ML-r2SCAN meta-GGA gives Ni2Pd3Pt2 (#12) a ΔH_f of -0.04 eV/atom. ML-r2SCAN meta-GGA predicts that Hf4Ta2Co9Re5Mo (#166) has a ΔH_f of -0.22 eV/atom.